# Values estimated by a neural network for materials that may not exist (not calculations)

When ZrB2 on SiGe(001) is calculated with ML-r²SCAN with HSE06 band edges (remark: this method failed a lab check), the electron injection barrier is 0.59 eV. We ran ML-r²SCAN with HSE06 band edges on the AlSb(110)/Ti3Pt5 interface (remark: this method failed a lab check) and found that its electron injection barrier is 0.96 eV. We ran ML-r²SCAN with HSE06 band edges on the AlN(0001)/W interface (remark: this method failed a lab check) and found that its electron injection barrier is 2.81 eV. When the c-BN(001)/TiZn2 interface is calculated with ML-r²SCAN with HSE06 band edges (remark: this method failed a lab check), the electron injection barrier is 3.06 eV. When YAg on Si(001), with segregated Mg is calculated with ML-r²SCAN with HSE06 band edges (remark: this method failed a lab check), the electron injection barrier is 0.15 eV. We ran ML-r²SCAN with HSE06 band edges on the β-Ga2O3(100)/ZrZn interface (remark: this method failed a lab check) and found that its electron injection barrier is 0.09 eV. We ran ML-r²SCAN with HSE06 band edges on the Cd2SeTe(001)/HfZn2 interface (remark: this method failed a lab check) and found that its electron injection barrier is -0.03 eV. We ran ML-r²SCAN with HSE06 band edges on the GaN(10-10)/OsB2 interface (remark: this method failed a lab check) and found that its electron injection barrier is 0.56 eV.